| Crystal | Method | Remark | Result |
|---|---|---|---|
| interface of Ca0.5Sr0.5HfO3 with KSb0.75Ta0.25O3 (substrate: SrHf0.25Ti0.75O3(001)) | an ML model of a dielectric-dependent hybrid with spin–orbit coupling | this method failed a lab check | Ev(Sr0.5Ca0.5HfO3) - Ev(KTa0.25Sb0.75O3) 0.22 eV |
| interface of Sr0.5Pb0.5Sn0.75Ti0.25O3 with lanthanum scandate (substrate: Ba0.5Pb0.5Sn0.5Ti0.5O3(001)) | an ML model of a dielectric-dependent hybrid with spin–orbit coupling | this method failed a lab check | Ev(Sr0.5Pb0.5Sn0.75Ti0.25O3) - Ev(LaScO3) 0.56 eV |
| interface of sodium tantalate with barium stannate (substrate: NdScO3(001)) | an ML model of a dielectric-dependent hybrid with spin–orbit coupling | this method failed a lab check | Ev(NaTaO3) - Ev(BaSnO3) 0.42 eV |
| BaTiO3/YScO3 on KNbO3(001) | an ML model of a dielectric-dependent hybrid with spin–orbit coupling | this method failed a lab check | Ev(BaTiO3) - Ev(YScO3) 0.26 eV |
| interface of lanthanum scandate with Sr0.5Ba0.5HfO3 (substrate: PbZr0.75Sn0.25O3(001)) | an ML model of a dielectric-dependent hybrid with spin–orbit coupling | this method failed a lab check | Ev(LaScO3) - Ev(Ba0.5Sr0.5HfO3) 0.47 eV |
| LaAlO3/BaTiO3 on LSAT(001) | an ML model of a dielectric-dependent hybrid with spin–orbit coupling | this method failed a lab check | Ev(LaAlO3) - Ev(BaTiO3) -0.29 eV |
| PbSn0.5Ti0.5O3/BaSnO3 on SrTiO3(001) | an ML model of a dielectric-dependent hybrid with spin–orbit coupling | this method failed a lab check | Ev(PbSn0.5Ti0.5O3) - Ev(BaSnO3) 1.49 eV |
| interface of potassium tantalate with SrTi0.25Hf0.75O3 (substrate: LaSc0.25In0.75O3(001)) | an ML model of a dielectric-dependent hybrid with spin–orbit coupling | this method failed a lab check | Ev(KTaO3) - Ev(SrHf0.75Ti0.25O3) 0.23 eV |